Approximate values: calculated results with some random noise added.

According to approximate r2SCAN, the (5−/7−) charge transition level above the VBM for a tantalum–carbon defect pair (Ta_Hf–C_O) in o-HfO2 (Pca21) (remark: some electrons of C_O–Ta_Hf(-5) may be the host's own; C_O–Ta_Hf(-5) may not be converged; some electrons of C_O–Ta_Hf(-7) may be the host's own; C_O–Ta_Hf(-7) may not be converged) equals 5.3 eV.
The approximate HSE06 number for the (−/2−) charge transition level above the VBM of a beryllium–aluminum defect pair (Be_Si–Al_Si) in 4H-SiC is about 0.79 eV.
The approximate HSE06 value of the (−/2−) charge transition level above the VBM for a magnesium–germanium defect pair (Mg_C–Ge_C) in C (Fd-3m) is 5.05 eV.
When a vacancy–silicon defect pair (Vac_N–Si_B) in h-BN is treated with approximate HSE06, the (−/2−) charge transition level above the VBM is 5.3 eV.
Note that the approximate PBE0 (0/3−) charge transition level above the VBM for a nitrogen–magnesium defect pair (N_O–Mg_Hf) in m-HfO2 is about 3.2 eV.
The (0/2−) charge transition level above the VBM obtained with approximate HSE06 for a vacancy–beryllium defect pair (Vac_In–Be_Ga) in CuAu-I ordered In0.5Ga0.5As (an ordered alloy) (remark: Be_Ga–v_In(0) can rearrange into a lower defect; the host may rearrange around Be_Ga–v_In(0); Be_Ga–v_In can rearrange into a lower defect) is 0.8 eV.
